Machine-learning estimates for real and hypothetical materials

ML-r²SCAN with hybrid band edges predicts that an a-Hf$_{0.8}$Nb$_{0.2}$O$_{2.1}$ gate dielectric on InAs (remark: a learned potential made the glass; this method failed a lab check) has an electron barrier of 2.78 eV. ML-HSE06+SOC predicts that In$_{x}$Ga$_{1-x}$As (x = 0.4375)/Zn$_{x}$Cd$_{1-x}$Se (x = 0.1875) on InP(001) (remark: this method failed a lab check) has an electron barrier from the first layer into the second of 0.05 eV. ML-r2SCAN meta-GGA gives amorphous Mg57Si43 oxynitride with 32% N (remark: a learned potential made the glass) a formation energy of -2.29 eV/atom. ML-r²SCAN+rVV10 gives the (101) surface of C8H13NO7 [P-1] an ionization potential of 6.09 eV. ML-r²SCAN+rVV10 gives Ba4Bi2O [I4/mmm] a mean electron mass of 0.227 electron masses. ML-PBEsol+U gives the strontium lutetium tungsten oxide Sr$_{2}$LuWO$_{6}$ [P2$_{1}$/c] (remark: without LO-TO splitting) a top optical phonon of 799 cm⁻¹. ML-r²SCAN+rVV10 predicts that a (110) slab of scandium iridium boride ScIr$_{2}$B$_{2}$ [Fddd] has a work function of 4.77 eV. ML-r2SCAN meta-GGA gives glassy Fe$_{0.68}$Hf$_{0.32}$ (remark: a learned potential made the glass) a density of 10.79 g/cm³. ML-r2SCAN meta-GGA gives a (010) slab of bismuth antimonide BiSb [Pnma] a work function of 4.11 eV. ML-HSE06+SOC predicts that Ge/ZnTe on Ge(110) (remark: this method failed a lab check) has a hole barrier from the first layer into the second of 0.29 eV. ML-r2SCAN meta-GGA gives Ba/In site exchange in Ba$_{2}$Au$_{7}$In intermetallic [P$\bar{4}$m2] (charge: 0) an energy to exchange two nearby atoms of 1.31 eV. ML-r²SCAN+rVV10 with HSE06 band edges gives Sb(0001) on a baddeleyite-structured ZrO$_{2}$($\bar{1}$11) substrate an electron barrier of 1.68 eV. ML-r2SCAN meta-GGA gives the vanadium iron gallium carbide V$_{3}$FeGa$_{2}$C$_{2}$ [P3m1] a bulk modulus of 178 GPa. ML-RPBE gives a (100) slab of magnesium zinc tin arsenide MgZnSn$_{2}$As$_{4}$ [I$\bar{4}$] an adsorption energy of C by RPBE of 3.63 eV. ML-r²SCAN+rVV10 with HSE06 band edges predicts that Li replacing Cd in Ag$_{2}$CdSSe$_{3}$Si [Cm] (under the most favorable growth conditions for the defect) (remark: further charges may be stable) has a formation energy with Fermi level in mid gap of -0.07 eV. ML-HSE06 hybrid DFT gives the rubidium thulium bromide Rb$_{3}$TmBr$_{6}$ [P2$_{1}$/c] (remark: 4f levels left out) an estimated band gap of 5.79 eV. ML-r2SCAN meta-GGA predicts that Si$_{0.91}$Pb$_{0.09}$O$_{1.91}$ glass (remark: a learned potential made the glass) has a static dielectric constant of 4.68. an ML model of a dielectric-dependent hybrid+SOC gives KTaO$_{3}$/SrSn$_{x}$Ti$_{1-x}$O$_{3}$ (x = 0.5) on LaInO$_{3}$(001) (remark: this method failed a lab check) a hole barrier from the first layer into the second of 0.21 eV. ML-r2SCAN meta-GGA predicts that Ag3Hf on amorphous HfO2 (remark: a learned potential made the glass) has a unrelaxed work of separation of 1.61 J/m². ML-r2SCAN meta-GGA gives Sr3Zn2O3S4 [P63] (at 300 K) an isotopically pure lattice thermal conductivity of 1.63 W/(m K). ML-HSE06 hybrid DFT predicts that a (10$\bar{1}$1) slab of francium yttrium selenide FrYSe$_{2}$ [R$\bar{3}$m] (from the bulk band edges) has an ionization potential of 4.53 eV. ML-r2SCAN meta-GGA predicts that the (10-10) surface of ZrMo7N12 [P3m1] has a surface energy of 2.33 J/m². ML-r2SCAN meta-GGA gives Ti$_{3}$Al$_{3}$Sn$_{2}$ intermetallic [Pmm2] a plasma frequency of 2.69 eV. an ML model of the study of adsorption in HSE06+D4 (starting from r²SCAN's structures) predicts that a (20$\bar{1}$) slab of FeRh$_{6}$Ga intermetallic [C2/m] has an adsorption energy of H by HSE06+D4 of -0.79 eV.